Properties predicted by machine learning (not calculations).

an ML model of the study of adsorption in HSE06 (starting from r2SCAN's structures) run on Cr1 Si6 V2(0001) [P6₂22] finished: energy of adsorption of OH from the Heyd–Scuseria–Ernzerhof (HSE06) functional = -0.91 eV
ML-r2SCAN with HSE06 band edges run on Ag2 Ga1 In1 S4 [I4̄], Zn replacing Ga, optimal growth conditions for forming the defect (remark: further charges may be stable) finished: formation energy with the Fermi level at midgap = 0.35 eV
an ML model of a dielectric-dependent hybrid + SOC run on interface of KTaO₃ with YSc₀.₂₅In₀.₇₅O₃, strained to PrScO₃ (001) (remark: this method failed a lab check) finished: conduction band discontinuity ΔE_c (positive if higher in the second layer) = 1.69 eV
ML-r2SCAN run on La2PoO2 [I4/mmm] finished: isotropic average of the lattice thermal conductivity tensor at 300 K without isotopic disorder (phonon Boltzmann equation, r2SCAN meta-GGA) = 5.8 W m⁻¹ K⁻¹
ML-r2SCAN+rVV10 run on Ag1 Be4 C4 N4 O4 [Cmc2₁] finished: effective mass (holes) = 3.3 m_e
ML-DD-RSH-CAM run on As1 Cl1 O4 Th1 [C2/m], Si replacing As (remark: further charges may be stable) finished: (+1/0) donor level above the valence band = 1.32 eV
ML-r2SCAN run on Au1 Cs9 S5 Te6 [P2₁] finished: ion-clamped dielectric constant (r²SCAN) = 4.64
ML-HSE06 run on PbS2 [Pnnm] finished: predicted bandgap = 1.00 eV
ML-r2SCAN run on titanium aluminum carbide 312 [P6₃/mmc] finished: E_f = -0.89 eV atom⁻¹
ML-r2SCAN with hybrid band edges run on amorphous Y0.7P0.3O1.8 on monolayer WSe2 (remark: a learned potential made the glass; this method failed a lab check) finished: conduction band offset (insulator relative to the semiconductor) = 2.72 eV
ML-r2SCAN run on Al1 Cu5 Se1 Te5 Ti1 [Cm] finished: isotropic average of the lattice thermal conductivity tensor at 300 K without isotopic disorder (phonon Boltzmann equation, r2SCAN meta-GGA) = 4.4 W m⁻¹ K⁻¹
ML-r2SCAN run on Ba3 P1 Pt1(0 1 0) [P2₁/c] finished: surface energy σ = 0.43 J/m²
an ML model of the study of adsorption in HSE06 (starting from r2SCAN+rVV10's structures) run on C4 Sc2 Ta3 Tl2(0001) [R3̄m] finished: energy of adsorption of H₂O from the Heyd–Scuseria–Ernzerhof (HSE06) functional = -0.21 eV
ML-HSE06 + SOC run on interface of Zn₀.₃₇₅Cd₀.₆₂₅Se with In₀.₅Ga₀.₅As, strained to InP (001) (remark: this method failed a lab check) finished: valence band discontinuity ΔE_v (positive if higher in the first layer) = -0.80 eV
ML-r2SCAN run on glassy Ga-Si-Al-O (cation ratio Ga:Si:Al = 54:41:5) (remark: a learned potential made the glass) finished: static relative permittivity = 7.31
ML-HSE06 run on Ge1 S5 Sr4 [I4] finished: predicted bandgap = 3.13 eV